Estimated by a model fitted to DFT

4H-SiC (P63mc), vanadium (V, which isn't a vacancy) on Si's site next to Y on C's site by ML-predicted HSE06 → binding energy (positive if they attract) (vanadium_Si(+1) + Y_C(+2) → vanadium_Si–Y_C(+3)) 0.88 eV
β-Ga2O3, interstitial F atom in the first coordination shell of Ca occupying one Ga site by ML-predicted HSE06 → fixed-charge binding energy (q = -1) 0.67 eV
monoclinic HfO2, As on Hf's site next to Ca on Hf's site by ML-predicted HSE06 → binding energy (positive if they attract) (As_Hf(-3) + Ca_Hf(-2) → As_Hf–Ca_Hf(-5)) -0.94 eV
monoclinic ZrO2, first-neighbour pair formed by a single La atom replacing Zr and Zr at an interstitial site by ML-estimated HSE06 → complex binding energy for total charge -2 0.25 eV
wurtzite GaN, complex of a Na_Ga substitution and sodium substituting for gallium by surrogate HSE06 → binding energy (positive if they attract) (Na_Ga(0) + Na_Ga(0) → Na_Ga–Na_Ga(0)) 1.42 eV
2H-WSe2, F-on-Se substitution with the Mg-on-W substitution as its nearest neighbour by surrogate HSE06 (remark: shallow levels aren't counted) → transition level for 0/-1 relative to the VBM 0.31 eV
bulk hexagonal BN, K_B-Sc_B pair by surrogate HSE06 → binding energy of the +2 complex 1.53 eV
wurtzite ZnO (P63mc), La at a site normally held by Zn adjacent to substitutional La on the Zn site by ML-HSE06 → pair binding energy at total charge +1 -0.34 eV
bixbyite In2O3, Ca_In-Si_In pair by ML-HSE06 → pair binding energy at total charge +1 0.76 eV
zircon-type ZrSiO4, Be-on-Zr substitution adjacent to an extra Ni atom between lattice sites by ML-HSE06 (remark: shallow levels aren't counted) → energy of the +2/+1 transition above the valence band top 0.43 eV
CdTe, mobile interstitial Ca with charge +2, zinc-blende by estimated r2SCAN → long-range migration barrier 0.91 eV
germanium, extra, interstitial Li atom beside a P atom occupying a Ge site by ML-estimated HSE06 → binding energy, neutral complex from neutral partners 0.02 eV